Ti (10-10) [P63/mmc]/CaSnO3 (0001) [R-3], lattice match 2 by ML-r2SCAN+rVV10 (remark: this method failed a lab check) => work of separation 2.60 J/m2
a-Si0.7Al0.26Ca0.04O0.596N0.823 by ML-r2SCAN meta-GGA (remark: a learned potential made the glass) => total dielectric constant (electronic + ionic) 8.1
Ga2Th3ScC2 (P3m1) by ML-r2SCAN meta-GGA => ω_p 3.11 eV
amorphous Ca0.6Si0.4O1.2N0.13 on Si by ML-r2SCAN with hybrid band edges (remark: a learned potential made the glass; this method failed a lab check) => CBO (Ca0.6Si0.4O1.2N0.13 relative to Si) 1.81 eV
Im-3m Fe(110) on P-3m1 Ge2Sb2Te5(0001) by ML-r2SCAN+rVV10 (remark: this method failed a lab check) => work of separation 1.68 J/m2
Ti2Zn8PdAu (P4mm, #99) by ML-r2SCAN meta-GGA => bulk resistivity at room temperature 26.0 uOhm cm
Ni(111) on CaF2(110) (fluorite structure) by ML-r2SCAN+rVV10 (remark: this method failed a lab check) => work of separation 0.60 J/m2
BaRh4B4 (P42/n, #86) by ML-r2SCAN meta-GGA => formation energy per atom -0.49 eV atom⁻¹
ThCu2P2 (0001) [P-3m1]/K2PtCl6 (111) [Fm-3m] by ML-r2SCAN+rVV10 (remark: this method failed a lab check) => work of separation 0.47 J/m2
SrSnO3–BiScO3 heterointerface on a (001) KNbO3 substrate by an ML model of a dielectric-dependent hybrid + SOC (remark: this method failed a lab check) => VBO (SrSnO3 − BiScO3) -1.54 eV
a-(PbO)0.96(HfO2)0.04 by ML-r2SCAN meta-GGA (remark: a learned potential made the glass) => total dielectric constant (electronic + ionic) 19.5
a-(Y2O3)0.661(Ta2O5)0.125(GeO2)0.214 by an ML model of a learned potential => mass density 5.37 g/cm^3